Estimated by a model fitted to DFT

{"formula": "wurtzite GaN", "case": "C_N-Y_Ga complex", "xc": "estimated HSE06", "neutral binding energy [eV]": 0.18}
{"formula": "wurtzite BeO", "sg": "P63mc", "case": "1NN complex of interstitial N with S substituting for O", "xc": "ML-HSE06", "fixed-charge binding energy (q = +1) [eV]": 1.27}